Machine-learning estimates, not calculations

estimated r2SCAN+rVV10 predicts that CuInO₂(011̄2) on a Tl₂PtCl₆(111) substrate has a work of separation W_sep of 0.72 J m⁻².
estimated r2SCAN+rVV10 gives Zn(0001) on TiO2(101) (rutile structure) (remark: this method failed a lab check: a work of adhesion's change between two substrates) a work of separation W_sep of 0.74 J m⁻².
estimated r2SCAN+rVV10 predicts that V₃B₂(100) on a ZnAl₂Te₄(100) substrate (remark: this method failed a lab check: work of separation) has a work of separation W_sep of 1.92 J m⁻².
estimated r2SCAN+rVV10 gives a Sr(111)/ZrSi₂(001) stack (remark: this method has passed no lab check, and failed one on pairs that react) a work of separation W_sep of 1.55 J m⁻².